Neural-network predictions for real and hypothetical materials (not first-principles results):

Formula & Space group & System & Functional & Remark & Result \\
\hline
a-YTaHfAlO$_x$ (Y:Ta:Hf:Al = 47:30:17:6) & - & - & ML-r²SCAN & a learned potential made the glass & static relative permittivity ε$_r$ 19.0 \\
V$_2$Co$_3$Sn$_2$ & R3m, No. 160 & interchange of one Sn atom and one Co atom, charge: 0 & ML-r²SCAN & - & swap energy ΔE$_{swap}$ for two nearby atoms 2.05 eV \\
SrCaCuSb & P4/nmm, No. 129 & (101) slab & ML-r²SCAN & - & E$_{vac}$ − E$_{VBM}$ 2.87 eV \\
CuMn2AlO6 & Cmc21 & - & ML-r²SCAN+U & - & electron effective mass 2.62 m₀ \\
C$_{18}$H$_{22}$CuN$_4$O$_8$ & P$\bar{1}$, No. 2 & - & ML-r²SCAN+rVV10 & - & estimated energy band gap 1.78 eV \\
YIr$_2$Pd & P4/mmm, No. 123 & - & ML-r²SCAN & - & estimated energy band gap 0.00 eV \\
NaNd$_2$NiO$_6$ & P2$_1$/c, No. 14 & - & ML-r²SCAN & without LO-TO splitting & highest-frequency Γ mode without LO–TO splitting 649 cm⁻¹ \\
crystalline W$_3$VC$_4$/a-Al$_2$O$_3$ stack & - & - & ML-r²SCAN & a learned potential made the glass & rigid work of separation 1.00 J/m² \\
titanium aluminide (101)–BaO-terminated barium titanate (001) interface & - & - & ML-r²SCAN+rVV10 with HSE06 band edges & - & n-type Schottky barrier 0.05 eV \\
RbVSeTe & P6$_3$mc, No. 186 & (11$\bar{2}$2) slab & ML-r²SCAN+rVV10 & - & specific surface energy 0.39 J/m² \\
Ag(111) on SiO2(001) (α-cristobalite structure) & - & - & ML-r²SCAN+rVV10 & this method failed a lab check & W$_{sep}$ 1.28 J/m² \\
TiTa$_2$W$_5$Hg & Cmcm, No. 63 & interchange of one Ti atom and one W atom, charge: 0 & ML-r²SCAN & - & swap energy ΔE$_{swap}$ for two nearby atoms -0.24 eV \\